Surrogate-model predictions for real and hypothetical materials (not calculations).

Q: What does ML-r²SCAN+rVV10 give for FrScZr2P4 (P2, monoclinic)?
A: The ΔE_f is -1.3 eV/atom.

Q: What does ML-r²SCAN+U give for Sr10Mn3VBi10O36 (Imm2)?
A: The ΔE_f is -2.2 eV/atom.

Q: What does ML-r²SCAN+rVV10 give for MgNi5As4 (I4/mmm, tetragonal)?
A: The ΔE_f is -0.2 eV/atom.

Q: What does ML-r²SCAN give for Ba2PuTiO6 (Fm-3m)?
A: The ΔE_f is -3.4 eV/atom.

Task: estimate the ML-r²SCAN result for Hf3SbN (Cmcm, orthorhombic).
Answer: ΔE_f -1.1 eV/atom

Q: What does ML-r²SCAN+U give for NaIn2FeF6 (Fm-3m, cubic)?
A: The ΔE_f is -2.4 eV/atom.

Task: estimate the ML-r²SCAN+rVV10 result for CuAl3Te5 (P1, triclinic).
Answer: ΔE_f -0.5 eV/atom

Q: What does ML-r²SCAN+U give for Rb2V2ZnCdF12 (P21212, orthorhombic)?
A: The ΔE_f is -3.0 eV/atom.